Estimates from a network trained on simulations for known or invented materials:

formula	symmetry	theory	remark	highest Γ-point phonon frequency [cm-1]
La2TiCuSe2O10	P1	ML-r2SCAN	without LO-TO splitting	825
Ge₄RuO₁₀	I4₁md, tetragonal	ML-r2SCAN	without LO-TO splitting	841
Li₁₂Si₂Ge₃PtO₁₈	Cc, monoclinic	ML-r2SCAN	without LO-TO splitting	978
CaV4O11	P312	ML-r2SCAN+U	without LO-TO splitting	1025
CaYCuS3	Pnma	ML-r2SCAN	without LO-TO splitting	320
WSc₂O₆	P321, trigonal	ML-r2SCAN	without LO-TO splitting	858
Sn₆Fe₆Sc	P6/mmm, hexagonal	ML-r2SCAN	without LO-TO splitting	268
Mg6ZnMnO8	P4/mmm	ML-r2SCAN	without LO-TO splitting	606
Ra2ScNbO6	P1	ML-PBE0	without LO-TO splitting	786
SrNd12Dy4Hg3O28	P-1	ML-r2SCAN	without LO-TO splitting	607
Ni3In	P63/mmc	ML-r2SCAN	without LO-TO splitting	266
BiBa₃O₃Cl₃	Pnma, orthorhombic	ML-r2SCAN	without LO-TO splitting	604
HoSbTe3	R3m	ML-r2SCAN	without LO-TO splitting	166
KErS2	R-3m	ML-r2SCAN+rVV10	without LO-TO splitting	281
Dy₂ZrGeBi₂O₁₀	F4̄3m, cubic	ML-r2SCAN	without LO-TO splitting	760
Ga₃TmO₆	R3, rhombohedral	ML-PBE0	without LO-TO splitting	691
AlCsO₂	Pna2₁, orthorhombic	ML-r2SCAN	without LO-TO splitting	886
Sn₂MoCO₆	R3m, rhombohedral	ML-HSE06	without LO-TO splitting	1530
Y2AgLaO4	P-6m2	ML-r2SCAN	without LO-TO splitting	574
SnCa₃H₂	Cmcm, orthorhombic	ML-r2SCAN	without LO-TO splitting	1152
W₄Nb₂Er₄TlRbO₂₄	P2, monoclinic	ML-PBE0	without LO-TO splitting	954
Sc₂BeSiN₄	I4̄, tetragonal	ML-r2SCAN	without LO-TO splitting	837
Ga₄CoSc₃	Immm, orthorhombic	ML-r2SCAN	without LO-TO splitting	271
ZnYb₂BaO₅	Pnma, orthorhombic	ML-r2SCAN	without LO-TO splitting	597
MgB2O4	I-4	ML-r2SCAN	without LO-TO splitting	1094
C3H11AlOSi	C2/c	ML-r2SCAN+rVV10	without LO-TO splitting	3239
Hf₂AlO₃	Amm2, orthorhombic	ML-r2SCAN	without LO-TO splitting	662
AlCuNd₂O₆	P2₁/c, monoclinic	ML-r2SCAN	without LO-TO splitting	678
Tb₂CaSe₄	I4̄2d, tetragonal	ML-HSE06	without LO-TO splitting	205
Ac₂Se₃	Pnma, orthorhombic	ML-r2SCANh	without LO-TO splitting	187
HgMg₅O₆	C2/m, monoclinic	ML-r2SCAN	without LO-TO splitting	579
NbLi₆RbO₆	R3̄m, rhombohedral	ML-r2SCAN	without LO-TO splitting	718